Formula & Symmetry & Theory & Result \\
\hline
MgBeSe2 & P1, #1 & ML-r2SCAN+rVV10 and r2SCAN & largest piezoelectric energy harvesting (PEH) figure of merit 0.67 GPa \\
NaRbBr2 & R-3m & ML-r2SCAN+rVV10 shifted to the HSE06 gap & RI (long-wavelength limit) 1.64 \\